# ML estimates

## Mg₃CdRh₄F₂₄ (R3m)
ML-r²SCAN results
hole mass: 19 m_e

## CuZn₂AlSe₄ (I4̄2m), Cu–Zn exchange defect, charge: 0
ML-r²SCAN results
energy to exchange two nearby atoms: 0.3 eV

## O₁₆H₁₇NSi (P2₁/m)
ML-r2SCAN+rVV10 results
hole mass: 30 m_e

## Zn₀.₇₅Mg₀.₂₅Se₀.₃₇₅Te₀.₆₂₅/AlSb₀.₂₅As₀.₇₅ heterojunction on a (110) Zn₀.₄₃₇₅Cd₀.₅₆₂₅Se substrate
ML-HSE06+SOC results
remark: this method failed a lab check
electron barrier from the first layer into the second: -0.1 eV